formula, method, remark, Young's modulus [GPa]
non-crystalline 71TiO2-20HfO2-9ZrO2 (mol%), ML-r2SCAN+rVV10, a learned potential made the glass, 131
non-crystalline 70.1SiO2-29.9Na2O (mol%), ML-r2SCAN+rVV10, a learned potential made the glass, 49.8
amorphous As61Te25Se14, ML-r2SCAN+rVV10, a learned potential made the glass, 20.7
amorphous Sb21Te72Se7, ML-r2SCAN+rVV10, a learned potential made the glass, 20.4
a-W48Zr34Al13Cu5, ML-DFT (r2SCAN), a learned potential made the glass; the modulus is about 15% above a fully relaxed glass's, 128
amorphous Sb43S36Te21, ML-r2SCAN+rVV10, a learned potential made the glass, 20.4
non-crystalline 51.7SnO2-18.5In2O3-13.9Al2O3-15.9ZnO (mol%), ML-r2SCAN+rVV10, a learned potential made the glass, 123
non-crystalline 75.7HfO2-13Ta2O5-11.3BaO (mol%), ML-r2SCAN+rVV10, a learned potential made the glass, 119
"silicon boron oxynitride glass (B/(Si+B) = 0.21, N/(N+O) = 0.13)", ML-r2SCAN+rVV10, a learned potential made the glass, 70
amorphous Co62B22Fe8Hf8, ML-DFT (r2SCAN), a learned potential made the glass; the modulus is about 15% above a fully relaxed glass's, 181
non-crystalline 35.7ZnO-33.5SnO2-22.7SiO2-8.1In2O3 (mol%), ML-r2SCAN+rVV10, a learned potential made the glass, 101
non-crystalline Ge29As10Te61, ML-r2SCAN+rVV10, a learned potential made the glass, 21.8
non-crystalline Si0.68Ti0.32O1.455N0.364, ML-r2SCAN+rVV10, a learned potential made the glass, 98
non-crystalline 80.2Al2O3-12.6HfO2-7.2SiO2 (mol%), ML-r2SCAN+rVV10, a learned potential made the glass, 159
amorphous Sn52Mg30In18 oxide, ML-r2SCAN+rVV10, a learned potential made the glass, 126
non-crystalline Sn86H10N4 (mass density 2.151 g cm⁻³), ML-r2SCAN+rVV10, a learned potential made the glass, 54
amorphous B61Al29Si10 oxide, ML-r2SCAN+rVV10, a learned potential made the glass, 49.9
non-crystalline 68.4HfO2-31.6B2O3 (mol%), ML-r2SCAN+rVV10, a learned potential made the glass, 103
non-crystalline Ge22Hf30Se48, ML-r2SCAN+rVV10, a learned potential made the glass, 55
non-crystalline Ga5Sb47Te45Se3, ML-r2SCAN+rVV10, a learned potential made the glass, 23.1
non-crystalline Ge59As3In38, ML-r2SCAN+rVV10, a learned potential made the glass, 60
a-Co78Sb22, ML-DFT (r2SCAN), a learned potential made the glass; the modulus is about 15% above a fully relaxed glass's, 106
non-crystalline Co52B41Fe7, ML-DFT (r2SCAN), a learned potential made the glass; the modulus is about 15% above a fully relaxed glass's, 225
non-crystalline 55.4SiO2-31.6TiO2-9P2O5-4Na2O (mol%), ML-r2SCAN+rVV10, a learned potential made the glass, 61